Surrogate-model predictions

At the ML-predicted r2SCAN+rVV10 level, a Mg(0001) coating on MnP-type NiSi(011) (remark: this method has passed no lab check, and failed one on pairs that react) shows a work of separation of 2.24 J/m².
At the ML-predicted r2SCAN+rVV10 level, VRh3(100) with a TiSi2(010) [Cmcm] overlayer shows a work of separation of 4.83 J/m².
According to ML-predicted r2SCAN+rVV10, SnSe(100) [Pnma] with a CuGaS2(110) overlayer has a work of separation of 0.34 J/m².
At the ML-predicted r2SCAN+rVV10 level, NbSe2(0001) with a PtSn2(110) overlayer shows a work of separation of 0.65 J/m².
At the ML-predicted r2SCAN+rVV10 level, WC(10-11) with a Dy(10-10) overlayer shows a work of separation of 3.6 J/m².
At the ML-predicted r2SCAN+rVV10 level, FeSe2(010) with a Ba2HfS4(001) overlayer shows a work of separation of 0.51 J/m².
At the ML-predicted r2SCAN+rVV10 level, Im-3m W(110) on P-3m1 CaMg2Sb2(0001) (remark: this method failed a lab check: work of separation) shows a work of separation of 1.88 J/m².
At the ML-predicted r2SCAN+rVV10 level, CaPdF6(01-12) with a Ca2SiO4(010) overlayer shows a work of separation of 1.26 J/m².
According to ML-predicted r2SCAN+rVV10, ZnTe(111)A with a rhombohedral Ga2O3(0001) overlayer has a work of separation of 0.61 J/m².
At the ML-predicted r2SCAN+rVV10 level, Hf2N2S(0001) with a Th(111) overlayer (remark: this method failed a lab check: work of separation) shows a work of separation of 2.73 J/m².
According to ML-predicted r2SCAN+rVV10, P63/mmc PdTe(10-11) on Pnma MoO3(100) (remark: this method failed a lab check: work of separation) has a work of separation of 0.41 J/m².
According to ML-predicted r2SCAN+rVV10, Fm-3m KH(100) on P-3m1 CaCd2Sb2(0001) has a work of separation of 0.74 J/m².
According to ML-predicted r2SCAN+rVV10, Mo3Te4(01-12) with a ZrTe2(0001) overlayer has a work of separation of 0.21 J/m².
According to ML-predicted r2SCAN+rVV10, I-42m Zr3GeO8(001) on Cmmm CdUO4(010) has a work of separation of 0.87 J/m².
At the ML-predicted r2SCAN+rVV10 level, a NiAl(110) coating on scheelite-type BaWO4(101) (remark: this method failed a lab check: a work of adhesion's change between two substrates) shows a work of separation of 0.47 J/m².
According to ML-predicted r2SCAN+rVV10, BeO(0001)B with a Li2O(111) overlayer has a work of separation of 2.11 J/m².